Machine-learning estimates, not calculations

Pm-3m LaMg(100) on Pm-3m SrTiO3(110) was studied in estimated r²SCAN+rVV10 (remark: this method failed a lab check: work of separation), where its ideal work of separation (W_sep) equals 1.73 J/m^2.

titanium disilicide (010) [Cmcm] on top of orthorhombic antimony trisulfide (100) was studied in estimated r²SCAN+rVV10 (remark: this method failed a lab check: work of separation), where its ideal work of separation (W_sep) equals 1.65 J/m^2.

Within estimated r²SCAN+rVV10, Fm-3m BaTe(100) on P63mc CdS(11-20) is found to have an ideal work of separation (W_sep) of 0.82 J/m^2.

Within estimated r²SCAN+rVV10, the magnesium(0001)–hafnium monosilicide (210) interface (remark: this method has passed no lab check, and failed one on pairs that react) is found to have a separation work of 1.98 J/m^2.

Within estimated r²SCAN+rVV10, anti-ThCr2Si2-type Gd2BiO2(101) on top of monoclinic niobium diantimonide (20-1) is found to have an ideal work of separation (W_sep) of 1.07 J/m^2.

I4/mmm Sr2ZnN2(001) on I41/a CaZnF4(112) was studied in estimated r²SCAN+rVV10, where its ideal work of separation (W_sep) equals 0.7 J/m^2.

tetragonal tungsten disilicide (001) on top of rhombohedral Bi2Te2Se(0001) was studied in estimated r²SCAN+rVV10 (remark: this method failed a lab check: work of separation), where its ideal work of separation (W_sep) equals 0.52 J/m^2.

Within estimated r²SCAN+rVV10, MAX-phase V2GaC(0001) on top of tetragonal barium calcium tungstate (110) (remark: this method failed a lab check: work of separation) is found to have an ideal work of separation (W_sep) of 2.39 J/m^2.